| formula | space group | case | theory | result |
|---|---|---|---|---|
| Sc2In2Bi3 | C2/m, #12 | - | ML-r2SCAN+rVV10 | predicted E_g 0.00 eV |
| Li4PdP2S8 | P-1, #2 | (001) facet | ML-r²SCAN | ionisation energy 6.05 eV |
| Rb3CuAgS5 | Pmm2, #25 | - | ML-r2SCAN+rVV10 | ΔH_f -0.71 eV per atom |
| Hg3GeTeSe6O | P3m1 | - | ML-QSGW | predicted E_g 1.42 eV |